Crystal  Space group  System  Theory  Remark  Result
glassy Sr23.8Si20.3O39.2N16.8  -  -  ML-DFT-r2SCAN  a learned potential made the glass  formation energy -2.55 eV per atom
OsAgF6  R-3, No. 148  -  ML-r2SCAN+U and HSE06  -  electronic contribution to the dielectric constant 2.72
glassy Y21.4Si16.8O53.7N8  -  -  ML-DFT-r2SCAN  a learned potential made the glass  formation energy -3.18 eV per atom
Sb(0001) on ZrO2(001) (tetragonal zirconia structure)  -  -  ML-r2SCAN+rVV10 with HSE06 band edges  -  φBn 1.40 eV
CuGdO2  R-3m, No. 166  -  ML-DFT-r2SCAN  -  electronic contribution to the dielectric constant 4.76
In5Ta4Y3O11  Amm2, No. 38  -  ML-r2SCAN+rVV10  -  B0 111 GPa
Fe5GaSe2  I4/mcm  neutral Se vacancy, Se-rich  ML-DFT-r2SCAN  -  defect formation energy 1.99 eV
Pd9Ir2Ru(0001)  R-3m, No. 166  -  ML-DFT-r2SCAN  -  electron work function 5.10 eV